# Predictions of a model fitted to DFT (not calculations)

## RhMnGe (P-62m, hexagonal)
ML-r2SCAN results
resistivity–mean free path product along the best axis: 11 ×10⁻¹⁶ Ω m²

## ZrSrSi₂O₇ (R-3m, rhombohedral)
ML-r²SCAN shifted to the HSE06 gap results
direct optical absorption coefficient α at λ = 589 nm: 0 per μm

## CaZrP₂O₈ (I-4m2, tetragonal)
ML-r2SCAN results
binding energy of the hole polaron: 408 meV

## EuSrH₂I₂ (P4mm, tetragonal)
ML-r²SCAN+rVV10 shifted to the HSE06 gap results
real refractive index (589 nm): 2.1

## CrPt₂Si (Pmmm, orthorhombic)
ML-r2SCAN results
largest atom-resolved magnetic moment: 3.3 Bohr magnetons

## Fe₅Na₃GeP₆O₂₅ (P2₁/m, monoclinic)
ML-r²SCAN+U results
estimated volumetric deformation potential of the energy gap: 0.7 eV

## IrGaPdO₆ (P4₂nm, tetragonal)
ML-r2SCAN results
separation of the two highest valence bands in the VBM spin channel: 0.01 eV

## MoCr₃Mn₇Ta₂Hf (R3m, rhombohedral)
ML-r2SCAN results
resistivity–mean free path product (ρλ): 29 ×10⁻¹⁶ Ω m²

## AlCu5Ca7 (Imm2)
ML-r2SCAN results
Fermi-level density of states: 0.61 per eV per atom

## BeAsS3 (P21/c)
ML-r2SCAN results
elastic constant C12: 11 GPa

## Ta₄GeGa₂As (P-6m2, hexagonal)
ML-r2SCAN results
rms electron group velocity at EF: 4.3 ×10⁵ m/s

## CuHfZnSc (P4mm, tetragonal)
ML-r2SCAN results
absorption cross section per unit volume of a small sphere in water from 400 to 700 nm: 17 μm²/μm³